Values estimated by a neural network for materials that may not exist:

ML-r2SCAN run on TlCuTiSe3 (P2_1/m) finished: r2SCAN electronic dielectric constant = 13.7
ML-r²SCAN+rVV10 run on C9H14INO (Cc) finished: hole effective mass = 8.6 m_e
ML-HSE06 run on Tl3Ba2PaS6 (C2/m), (20-1) facet, from the bulk band edges finished: E_vac − E_VBM = 4.96 eV
ML-r²SCAN+U run on BaCoWO6 (P312) finished: static εr = 18.2
ML-r²SCAN+D4 run on NbOSe (P21/m) finished: shear modulus μ = 30.7 GPa
ML-r2SCAN run on TlPbTaO6 (P312), (0001) facet finished: E_vac − E_VBM = 7.58 eV
ML-r²SCAN+rVV10 run on NbSe3(10-1) [P2_1/m]/Dy2O3(110) [Ia-3] (remark: this method failed a lab check) finished: work per unit area to separate the interface into two free surfaces = 0.53 J m-2
ML-HSE06 + spin-orbit coupling run on interface of Zn0.25Mg0.75S0.625Te0.375 with InAlAs (62.5% In), coherently strained to (001)-oriented CdSe (remark: this method failed a lab check) finished: conduction band offset (In0.625Al0.375As relative to Zn0.25Mg0.75S0.625Te0.375) = -0.79 eV
ML-r2SCAN run on NiCuZn4 (I4/mcm) finished: estimated band gap = 0.00 eV
ML-r²SCAN+rVV10 run on Ti5Ni3 (R-3m), (10-11) facet finished: E_vac − EF = 3.73 eV
ML-r²SCAN+rVV10 run on TlAgCd2As2S6 (I-42m) finished: conduction-band effective mass = 0.87 m_e
ML-PBEsol run on Ni3Cu2Al (R3) finished: bulk modulus B0 = 191 GPa
ML-r²SCAN+rVV10 run on TiTe2/ZrSe2 monolayer contact finished: unrelaxed work of separation W_sep = 0.27 J m-2
ML-r2SCAN run on Ca2In2GaSi3 (Pmm2) finished: unscreened plasma frequency ωp from the r²SCAN functional = 4.40 eV
ML-HSE06 run on Zn2Sn3O8 (C2/m) finished: optical permittivity ε_opt = 3.67
ML-r²SCAN+rVV10 run on CaY2Te4 (R-3m) finished: shear modulus μ = 16.6 GPa